Surrogate-model predictions

surrogate r2SCAN+rVV10 predicts that I-42d AgAlTe2(101) on Pbcn MgNb2O6(100) has an ideal work of separation (W_sep) of 0.63 J/m².
surrogate r2SCAN+rVV10 predicts that CuZn (110) on NaF (110) (remark: this method failed a lab check: a work of adhesion's change between two substrates) has a separation work of 0.56 J/m².
surrogate r2SCAN+rVV10 predicts that I4/mmm Bi2O2Te(101) on F-43m ZnSe(111)A has an ideal work of separation (W_sep) of 0.61 J/m².
surrogate r2SCAN+rVV10 gives cubic Cu (111) on top of cubic LiTl (111) an ideal work of separation (W_sep) of 1.85 J/m².
surrogate r2SCAN+rVV10 gives orthorhombic ScGe2 (001) on top of hexagonal Ti3Se4 (10-10) an ideal work of separation (W_sep) of 1.38 J/m².
surrogate r2SCAN+rVV10 predicts that tetragonal Ba2SnO4 (001) on top of cubic K2PtCl6 (100) has an ideal work of separation (W_sep) of 0.29 J/m².
surrogate r2SCAN+rVV10 predicts that cubic Cr (100) on top of cubic TiNiSn (100) (remark: this method failed a lab check: work of separation) has an ideal work of separation (W_sep) of 2.73 J/m².
surrogate r2SCAN+rVV10 gives P63/mmc Hf(10-11) on P63mc ZnS(10-10) (remark: this method failed a lab check: work of separation) an ideal work of separation (W_sep) of 2.02 J/m².
surrogate r2SCAN+rVV10 gives orthorhombic Ca3AsN (110) on top of rhombohedral NaHoS2 (0001) an ideal work of separation (W_sep) of 1.12 J/m².
surrogate r2SCAN+rVV10 predicts that cubic KMgF3 (100) on top of cubic Si (110) has an ideal work of separation (W_sep) of 0.33 J/m².
surrogate r2SCAN+rVV10 predicts that P63/mmc Mg(0001) on Fm-3m CeO2(111) (remark: this method failed a lab check: work of separation) has an ideal work of separation (W_sep) of 1.6 J/m².
surrogate r2SCAN+rVV10 predicts that tetragonal CoGa3 (001) on top of cubic Pd (100) has an ideal work of separation (W_sep) of 4.47 J/m².
surrogate r2SCAN+rVV10 predicts that cubic SrCl2 (110) on top of cubic C (110) has an ideal work of separation (W_sep) of 0.29 J/m².
surrogate r2SCAN+rVV10 predicts that Im-3m W(110) on P6/mmm LaGa2(10-12) has an ideal work of separation (W_sep) of 3.19 J/m².
surrogate r2SCAN+rVV10 predicts that cubic Fe4N (111) on top of cubic SrTiO3 (100) (remark: this method failed a lab check: work of separation) has an ideal work of separation (W_sep) of 2.05 J/m².
surrogate r2SCAN+rVV10 predicts that hexagonal Pm (0001) on top of tetragonal PbBrF (001) (remark: this method failed a lab check: work of separation) has an ideal work of separation (W_sep) of 1.45 J/m².